# Estimates from a network trained on simulations for possibly hypothetical materials

formula, symmetry, system, theory, remark, result
La5S6, C2/m, (010) surface, ML-r²SCAN+rVV10, -, surface energy per unit area 0.82 J/m²
Sr7Ni4Sn13 (131) surface, #83, -, ML-r²SCAN, -, surface energy per unit area 0.69 J/m²
monolayer BiOBr on Ta(111), -, -, ML-r²SCAN+rVV10, -, unrelaxed work of separation W_sep 0.83 J/m²
"largely disordered MoSr/a-ZrO2 interface, with 7 O/nm² at the interface", -, -, ML-r²SCAN, a learned potential made the glass; this method failed a lab check, "Φm,eff 3.46 eV"
Cu8Zn4NiSi3Te8Se8, #5, -, ML-r²SCAN+rVV10, -, shear modulus 26.0 GPa
Dy on AlN(000-1), -, -, ML-r²SCAN, -, interfacial energy 0.23 J/m²
Si, #141, dilute Fe solute, ML-r²SCAN, -, solution energy E_sol (elemental solute reference) 0.47 eV
Ti7GaSb8, #225, "neutral titanium-site vacancy, Ti-rich", ML-r²SCAN, -, ΔEf 1.07 eV
AgNbTe2, Cm, (001) surface, ML-r²SCAN+rVV10, -, surface energy per unit area 0.52 J/m²
amorphous Ge18Ga17Te51Se14, -, -, ML-r²SCAN+rVV10, a learned potential made the glass, per-atom formation energy -0.16 eV atom⁻¹
YZrSb3, Cmcm, (101) surface, ML-r²SCAN, -, WF 4.31 eV
Sm2Hf2Ge2Pt3Rh9, C2, -, ML-r²SCAN, -, formation energy per atom -0.85 eV atom⁻¹
amorphous SiO2/HfO2 interface modified by an oxide layer of 75 at.% La and 25 at.% Pb on a cation basis, -, -, ML-r²SCAN, a learned potential made the glass; this method failed a lab check; the HfO2 is largely crystalline, threshold voltage shift -0.739 V
Ca3Mg12Ru2Pt2Rh6, P42/mnm, -, ML-r²SCAN, -, predicted band gap 0.00 eV
LaY5Ag6 (201) surface, #65, -, ML-RPBE, -, RPBE ΔE_ads(*H) -0.62 eV
V3Mo13 (037) surface, #38, -, ML-r²SCAN, -, WF 4.14 eV
InxAl1−xAs (x = 0.375)–Zn0.375Cd0.25Mg0.375Se heterointerface grown on Ge(110), -, -, ML-HSE06+SOC, this method failed a lab check, Ev(In0.375Al0.625As) - Ev(Zn0.375Cd0.25Mg0.375Se) 1.03 eV
Ir, Fm-3m, dilute Mg solute, ML-r²SCAN, -, solution energy E_sol (elemental solute reference) -0.77 eV
AlAs–In0.5Al0.5As0.625P0.375 heterointerface grown on GaAs(001), -, -, ML-HSE06+SOC, this method failed a lab check, Ec(In0.5Al0.5As0.625P0.375) - Ec(AlAs) 0.11 eV
β-Al1.25In0.5Ga0.25O3–β-AlxIn1−xGaO3 (x = 0.75) heterointerface grown on β-Ga2O3(001), -, -, an ML model of a dielectric-dependent hybrid+SOC, this method failed a lab check, Ec(β-Al0.75In0.25GaO3) - Ec(β-Al1.25In0.5Ga0.25O3) 0.00 eV
Cr(110) on top of CdF2(111), -, -, ML-r²SCAN+rVV10 with HSE06 band edges, -, n-type barrier height 0.17 eV
InGa7Sn4Te2S14, I-42d, -, ML-HSE, -, predicted band gap 2.51 eV
FeCu2RhO5 (10-1) surface, #3, -, ML-r²SCAN+U+rVV10, -, surface energy per unit area 1.64 J/m²
Zn7Ag, #47, -, ML-r²SCAN, -, resistivity ρ at 300 K 6.0 μΩ cm
CuBiF6, R-3, (2-1-16) surface, ML-r²SCAN+rVV10, -, surface energy per unit area 0.45 J/m²
"Fm-3m Rb2PtCl6(110) on Fm-3m Mg2Sn(110), fit 3", -, -, ML-r²SCAN+rVV10 with HSE06 band edges, -, Ev(Rb2PtCl6) - Ev(Mg2Sn) -2.55 eV
ordered Hf0.5Zr0.5SeS2, #2, -, ML-r²SCAN+rVV10, -, incompressibility 36.9 GPa
double perovskite Sr2ZnMoO6 (101) surface, #87, from the bulk band edges, ML-HSE, -, VBM depth below vacuum 5.84 eV
CaTh3Si2B2C3, Cmmm, "B migration by the interstitial mechanism, path: the easiest", ML-r²SCAN on a learned potential's paths, -, activation energy for migration 0.95 eV
SrNb2O6 (001) surface, #51, from the bulk band edges, ML-HSE, -, VBM depth below vacuum 7.60 eV
BaSrAu, #12, -, "ML-r²SCAN, quasi-harmonic to first order", -, mean linear thermal expansion coefficient at 300 K from r2SCAN 18.3 ×10⁻⁶ K⁻¹
KAuY2O4, P63/mmc, -, ML-r²SCAN, -, formation energy per atom -2.75 eV atom⁻¹